# Estimates from a network trained on simulations for materials that may not exist

ML-r2SCAN run on Sc3Mg3Pd2 (P4/mmm) finished: states at Fermi level = 0.61 per eV per atom
ML-r2SCAN run on Ba-Mg-Al-Bi compound Ba2Mg4AlBi3 (P-4m2, No. 115) finished: lowest plasmon = 10.6 eV
ML-DD-RSH-CAM run on Sr3WN4 (Pmn21), Sn on W's site (remark: further charges may be stable) finished: transition level below conduction band (+1/0) = 2.81 eV
ML-r2SCAN run on V-Fe-Co compound V12Fe3Co (Pmmm, No. 47) finished: highest plasma frequency = 3.71 eV